Surrogate-model predictions

{"formula": "α-GaN", "case": "first-neighbour pair formed by Sc at a site normally held by Ga and Y occupying one Ga site", "xc": "ML-HSE06", "binding energy (positive if they attract) (between neutral defects) [eV]": 0}
{"formula": "diamond cubic Si", "sg": "Fd-3m", "case": "Co atom at an interstitial site beside Sb substituting for Si", "xc": "ML-predicted HSE06", "binding energy associated with Sb_Si(+1) + Co_i(0) + e⁻ → Sb_Si–Co_i(0) [eV]": 0.06}
{"formula": "wurtzite ZnO", "case": "extra, interstitial Ni atom beside an extra, interstitial Li atom", "xc": "surrogate HSE06", "fixed-charge binding energy (q = +2) [eV]": -0.41}
{"formula": "C", "sg": "Fd-3m", "case": "Al at a site normally held by C next to Cl at an interstitial site", "xc": "ML-HSE06", "energy gain upon Al_C(-1) + Cl_i(-1) → Al_C–Cl_i(-2) [eV]": 0.34}
{"formula": "4H-SiC", "case": "interstitial Be atom with the B-on-C substitution as its nearest neighbour", "xc": "surrogate HSE06", "binding energy for E_F pinned at the conduction band's bottom [eV]": 0.4}
{"formula": "alpha-Al2O3", "sg": "R-3c", "case": "nearest-neighbor pair of Ga in place of one O atom and an As atom occupying an O site", "xc": "ML-HSE06", "binding energy (positive if they attract) (Fermi level at the conduction band's bottom) [eV]": 0.1}
{"formula": "alpha-quartz SiO2", "sg": "P3221", "case": "Si atom at an interstitial site beside substitutional F on the O sublattice", "xc": "estimated HSE06", "binding energy, neutral complex from neutral partners [eV]": 3.19}
{"formula": "m-HfO2", "case": "Se on O's site next to interstitial O", "xc": "ML-HSE06", "energy lowering upon pairing, Se_O(+2) + O_i(0) → Se_O–O_i(+2) [eV]": 2.79}
{"formula": "β-Ga2O3", "case": "S-on-O substitution in the first coordination shell of one Na atom in an interstitial position", "xc": "surrogate HSE06", "defect-pair binding energy for S_O(0) + Na_i(+1) → S_O–Na_i(+1) [eV]": 0.03}
{"formula": "β-Si3N4", "case": "nearest-neighbour configuration of substitutional Na on the Si site and S substituting for N", "xc": "estimated HSE06", "binding energy (positive if they attract) (Na_Si(-1) + S_N(+1) → Na_Si–S_N(0)) [eV]": 2.22}
{"formula": "bixbyite In2O3", "sg": "Ia-3", "case": "Be on In's site next to N on O's site", "xc": "estimated HSE06", "complex binding energy with E_F at mid-gap [eV]": 2.8}
{"formula": "anatase TiO2", "sg": "I41/amd", "case": "C occupying one O site adjacent to the H interstitial", "xc": "ML-HSE06", "binding energy associated with C_O(0) + H_i(+1) → C_O–H_i(+1) [eV]": 0.9}
{"formula": "tetragonal SrTiO3", "sg": "I4/mcm", "case": "In on Sr's site next to interstitial Li", "xc": "estimated HSE06", "binding energy in the neutral charge state [eV]": 0.09}
{"formula": "GaP (gallium phosphide)", "case": "lithium interstitial paired with the vanadium interstitial", "xc": "estimated HSE06", "binding energy (positive if they attract) (Li_i(+1) + vanadium_i(+1) → Li_i–vanadium_i(+2)) [eV]": -0.1}
{"formula": "rutile GeO2", "case": "single K interstitial and one Na atom in place of a host Ge atom side by side", "xc": "ML-predicted HSE06", "binding energy of the -2 complex [eV]": 1.65}
{"formula": "InGaZnO4", "sg": "P2/m", "case": "Sb on Zn's site next to Ti on Zn's site, an ordered alloy", "xc": "ML-estimated HSE06", "binding energy for E_F pinned at the valence band's top [eV]": -1.54}
{"formula": "SiGe, ordered as zinc blende (the real alloy is random)", "case": "N in place of one Si atom next to P at a Ge site", "xc": "surrogate HSE06", "binding energy in the neutral charge state [eV]": 1.53}
{"formula": "monoclinic ZrO2", "sg": "P21/c", "case": "complex of the Si_Zr substitutional defect and the Zn_Zr substitutional defect at nearest-neighbour separation", "xc": "surrogate HSE06", "association energy for Si_Zr(0) + Zn_Zr(-2) → Si_Zr–Zn_Zr(-2) [eV]": 0.68}
{"formula": "cubic ZnS", "case": "Cl_S-Ge_Zn pair", "xc": "ML-HSE06", "binding energy (positive if they attract) (Fermi level at the conduction band's bottom) [eV]": 0.63}
{"formula": "2H-WS2", "sg": "P63/mmc", "case": "Al on the W sublattice as a nearest neighbour of substitutional Sn on the W site", "xc": "estimated HSE06", "binding energy (positive if they attract) (Al_W(-1) + Sn_W(0) → Al_W–Sn_W(-1)) [eV]": 0.12}
{"formula": "MgO", "sg": "Fm-3m", "case": "Lu on Mg's site next to Sc on Mg's site", "xc": "ML-predicted HSE06", "binding energy in the neutral charge state [eV]": 0.6}
{"formula": "Hf0.5Zr0.5O2 in hafnia's polar orthorhombic form, with Hf and Zr in alternate (001) planes", "case": "first-neighbour pair formed by O substituting for Hf and La substituting for Zr", "xc": "estimated HSE06", "charge-conserving binding energy for La_Zr(-1) + O_Hf(-3) → La_Zr–O_Hf(-4) [eV]": 0.63}
{"formula": "Cu2O", "sg": "Pn-3m", "case": "nearest-neighbor pair of a zirconium atom occupying a copper site and iron at a copper site", "xc": "ML-predicted HSE06", "energy lowering upon pairing, Fe_Cu(0) + Zr_Cu(+1) → Fe_Cu–Zr_Cu(+1) [eV]": 0.24}
{"formula": "hexagonal La2O3", "sg": "P-3m1", "case": "one Y atom in place of a host La atom directly beside B substituting for La", "xc": "estimated HSE06", "Fermi-level-dependent binding energy at mid-gap [eV]": 0.22}
{"formula": "rhombohedral perovskite LaAlO3", "case": "nearest-neighbor pair of silicon on the lanthanum site and nitrogen at an oxygen site", "xc": "ML-estimated HSE06", "binding energy with pair and constituents neutral [eV]": 3.61}
{"formula": "2H-MoS2", "case": "N_i-Na_i complex", "xc": "ML-HSE06", "binding energy (positive if they attract) (N_i(+1) + Na_i(+1) → N_i–Na_i(+2)) [eV]": -0.07}
{"formula": "zinc-blende GaAs", "sg": "F-43m", "case": "1NN complex of a single Ga atom replacing As with one F atom in an interstitial position", "xc": "ML-predicted HSE06", "equilibrium binding energy at the valence band's top [eV]": 0.84}